Rough figures, taken from calculations and perturbed at random

Co(i) migration in zinc-blende gallium monoarsenide (F-43m, #216) (+1 charge state, unpaired electrons: 2) was studied in approximate r2SCAN (remark: The search reached its limit of time before it had tried every likely hop, so a lower path is likelier than usual), where its ΔE_m for 3D migration equals 0.37 eV.
N(i) migration in fluorite-type calcium difluoride (Fm-3m, #225) (-1 charge state, unpaired electrons: 2) was studied in approximate r2SCAN, where its ΔE_m for 3D migration equals 0.33 eV.
Ti(i) migration in bixbyite diindium trioxide (Ia-3, #206) (+4 charge state) was studied in approximate r2SCAN (remark: In r2SCAN a form with the displaced host atom further from the guest, or the host further rearranged, lies up to 0.2 eV below the lowest compact form), where its ΔE_m for 3D migration equals 1.1 eV.
Co(i) migration in rhombohedral yttrium oxide fluoride (R-3m, #166) (+1 charge state, unpaired electrons: 2) was studied in approximate r2SCAN (remark: In r2SCAN the search met a form with two or more host atoms on other elements' sites, 1.6 eV under the path's top), where its energy barrier for migration within the (0 0 1) plane equals 2.39 eV.